| compound | method | remark | result |
|---|---|---|---|
| InAlAs (12.5% In)/InGaP (31.25% In) interface, coherently strained to (001)-oriented AlP | ML-HSE06 + spin-orbit coupling | this method failed a lab check | VBM of In0.125Al0.875As relative to In0.3125Ga0.6875P 0.11 eV |
| CdTe/Zn0.3125Cd0.1875Mg0.5Te interface, coherently strained to (110)-oriented MgTe | ML-HSE06 + spin-orbit coupling | this method failed a lab check | VBM of CdTe relative to Zn0.3125Cd0.1875Mg0.5Te 0.37 eV |
| InAlP (6.25% In)/In0.5Al0.5As0.1875P0.8125 interface, coherently strained to (110)-oriented GaP | ML-HSE06 + spin-orbit coupling | this method failed a lab check | VBM of In0.0625Al0.9375P relative to In0.5Al0.5As0.1875P0.8125 -0.61 eV |
| In0.0625Al0.9375As0.5625Sb0.4375/In0.3125Al0.4375Ga0.25Sb interface, coherently strained to (001)-oriented GaAs | ML-HSE06 + spin-orbit coupling | this method failed a lab check | VBM of In0.0625Al0.9375As0.5625Sb0.4375 relative to In0.3125Al0.4375Ga0.25Sb -0.88 eV |
| Si0.15625Ge0.71875Sn0.125/Ge on Si0.75Ge0.25(110) | ML-HSE06 + spin-orbit coupling | this method failed a lab check | VBM of Si0.15625Ge0.71875Sn0.125 relative to Ge 0.12 eV |
| In0.75Al0.1875Ga0.0625As/InAs0.25P0.4375Sb0.3125 interface, coherently strained to (001)-oriented Al0.0625Ga0.9375Sb | ML-HSE06 + spin-orbit coupling | this method failed a lab check | VBM of In0.75Al0.1875Ga0.0625As relative to InAs0.25P0.4375Sb0.3125 -0.18 eV |
| InAlAs (56.25% In)/Zn0.1875Mg0.8125S0.625Te0.375 interface, coherently strained to (001)-oriented Si0.78125Ge0.21875 | ML-HSE06 + spin-orbit coupling | this method failed a lab check | VBM of In0.5625Al0.4375As relative to Zn0.1875Mg0.8125S0.625Te0.375 0.66 eV |
| In0.125Ga0.875As0.125Sb0.875/GaSb interface, coherently strained to (110)-oriented InAs0.625P0.375 | ML-HSE06 + spin-orbit coupling | this method failed a lab check | VBM of In0.125Ga0.875As0.125Sb0.875 relative to GaSb -0.05 eV |
| In0.5Al0.0625Ga0.4375As0.8125Sb0.1875/Cd0.1875Mg0.8125S0.4375Se0.5625 interface, coherently strained to (001)-oriented InP | ML-HSE06 + spin-orbit coupling | this method failed a lab check | VBM of In0.5Al0.0625Ga0.4375As0.8125Sb0.1875 relative to Cd0.1875Mg0.8125S0.4375Se0.5625 1.98 eV |
| AlGaAs (12.5% Al)/Al0.75Ga0.25As0.6875P0.3125 interface, coherently strained to (001)-oriented GaAs | ML-HSE06 + spin-orbit coupling | this method failed a lab check | VBM of Al0.125Ga0.875As relative to Al0.75Ga0.25As0.6875P0.3125 0.47 eV |
| ZnSTe (50% Te)/InGaAs (37.5% In) interface, coherently strained to (110)-oriented GaAs | ML-HSE06 + spin-orbit coupling | this method failed a lab check | VBM of ZnS0.5Te0.5 relative to In0.375Ga0.625As -0.64 eV |
| MgS0.9375Se0.0625/CdS on GaAs(001) | ML-HSE06 + spin-orbit coupling | this method failed a lab check | VBM of MgS0.9375Se0.0625 relative to CdS -0.83 eV |
| Zn0.375Cd0.625Se/In0.375Ga0.625As on InP(001) | ML-HSE06 + spin-orbit coupling | this method failed a lab check | VBM of Zn0.375Cd0.625Se relative to In0.375Ga0.625As -0.85 eV |
| In0.125Al0.8125Ga0.0625N/AlGaN (50% Al) interface, coherently strained to (0001)-oriented In0.125Ga0.875N | ML-HSE06 + spin-orbit coupling | this method failed a lab check | VBM of In0.125Al0.8125Ga0.0625N relative to Al0.5Ga0.5N -0.14 eV |
| MgS0.5Se0.25Te0.25/InAlAs (68.75% In) interface, coherently strained to (001)-oriented InP | ML-HSE06 + spin-orbit coupling | this method failed a lab check | VBM of MgS0.5Se0.25Te0.25 relative to In0.6875Al0.3125As -1.14 eV |
| In0.375Al0.625As0.3125Sb0.6875/AlAs0.3125Sb0.6875 on GaSb(001) | ML-HSE06 + spin-orbit coupling | this method failed a lab check | VBM of In0.375Al0.625As0.3125Sb0.6875 relative to AlAs0.3125Sb0.6875 0.15 eV |
| InGaSb (43.75% In)/GaAs interface, coherently strained to (001)-oriented In0.375Al0.625Sb | ML-HSE06 + spin-orbit coupling | this method failed a lab check | VBM of In0.4375Ga0.5625Sb relative to GaAs 0.07 eV |
| InAlSb (18.75% In)/In0.5Ga0.5As0.25P0.3125Sb0.4375 interface, coherently strained to (001)-oriented AlSb | ML-HSE06 + spin-orbit coupling | this method failed a lab check | VBM of In0.1875Al0.8125Sb relative to In0.5Ga0.5As0.25P0.3125Sb0.4375 -0.09 eV |
| In0.75Ga0.25As0.1875P0.8125/In0.5Ga0.5P on Al0.6875Ga0.3125P(001) | ML-HSE06 + spin-orbit coupling | this method failed a lab check | VBM of In0.75Ga0.25As0.1875P0.8125 relative to In0.5Ga0.5P 0.26 eV |
| In0.3125Ga0.6875As0.375P0.625/In0.0625Al0.875Ga0.0625As interface, coherently strained to (001)-oriented GaAs | ML-HSE06 + spin-orbit coupling | this method failed a lab check | VBM of In0.3125Ga0.6875As0.375P0.625 relative to In0.0625Al0.875Ga0.0625As 0.21 eV |
| AlAs0.125Sb0.875/In0.3125Al0.125Ga0.5625As0.25Sb0.75 on In0.125Al0.875Sb(001) | ML-HSE06 + spin-orbit coupling | this method failed a lab check | VBM of AlAs0.125Sb0.875 relative to In0.3125Al0.125Ga0.5625As0.25Sb0.75 -0.34 eV |
| HgCdS (18.75% Hg)/AlGaAs (50% Al) interface, coherently strained to (001)-oriented In0.4375Ga0.5625As | ML-HSE06 + spin-orbit coupling | this method failed a lab check | VBM of Hg0.1875Cd0.8125S relative to Al0.5Ga0.5As -1.09 eV |
| Zn0.3125Cd0.125Mg0.5625S0.4375Se0.5625/AlAs0.1875P0.8125 on InP(001) | ML-HSE06 + spin-orbit coupling | this method failed a lab check | VBM of Zn0.3125Cd0.125Mg0.5625S0.4375Se0.5625 relative to AlAs0.1875P0.8125 -1.00 eV |
| SiGe (90.625% Ge)/Al0.4375Ga0.5625As0.375P0.625 interface, coherently strained to (001)-oriented Si0.71875Ge0.1875Sn0.09375 | ML-HSE06 + spin-orbit coupling | this method failed a lab check | VBM of Si0.09375Ge0.90625 relative to Al0.4375Ga0.5625As0.375P0.625 0.99 eV |
| Al0.875Ga0.125As/Si0.0625Ge0.9375 on InP(001) | ML-HSE06 + spin-orbit coupling | this method failed a lab check | VBM of Al0.875Ga0.125As relative to Si0.0625Ge0.9375 -1.02 eV |
| AlAs/InGaAs (37.5% In) interface, coherently strained to (001)-oriented InP | ML-HSE06 + spin-orbit coupling | this method failed a lab check | VBM of AlAs relative to In0.375Ga0.625As -0.45 eV |
| GaAs0.375Sb0.625/In0.75Al0.25P on In0.25Ga0.75As(001) | ML-HSE06 + spin-orbit coupling | this method failed a lab check | VBM of GaAs0.375Sb0.625 relative to In0.75Al0.25P 1.24 eV |
| InAlP (12.5% In)/SiGe (75% Ge) interface, coherently strained to (110)-oriented GaAs0.55P0.45 | ML-HSE06 + spin-orbit coupling | this method failed a lab check | VBM of In0.125Al0.875P relative to Si0.25Ge0.75 -1.47 eV |
| InAlAs (68.75% In)/CdSeTe (6.25% Te) interface, coherently strained to (110)-oriented AlP | ML-HSE06 + spin-orbit coupling | this method failed a lab check | VBM of In0.6875Al0.3125As relative to CdSe0.9375Te0.0625 0.58 eV |
| In0.5Ga0.5As/Hg0.25Zn0.75S0.0625Se0.9375 on InP(001) | ML-HSE06 + spin-orbit coupling | this method failed a lab check | VBM of In0.5Ga0.5As relative to Hg0.25Zn0.75S0.0625Se0.9375 0.56 eV |
| AlGaN (25% Al)/In0.3125Al0.5625Ga0.125N interface, coherently strained to (0001)-oriented Al0.8125Ga0.1875N | ML-HSE06 + spin-orbit coupling | this method failed a lab check | VBM of Al0.25Ga0.75N relative to In0.3125Al0.5625Ga0.125N -0.30 eV |
| AlGaAs (12.5% Al)/AlAs interface, coherently strained to (110)-oriented AlAs0.875Sb0.125 | ML-HSE06 + spin-orbit coupling | this method failed a lab check | VBM of Al0.125Ga0.875As relative to AlAs 0.52 eV |